Surrogate-model predictions

ML-estimated r2SCAN+rVV10 gives GaF$_3$(01$\bar{1}$2) (R$\bar{3}$c) deposited on Li$_2$CeP$_2$(0001) (P$\bar{3}$m1) a work of separation per unit area of 0.7 J/m².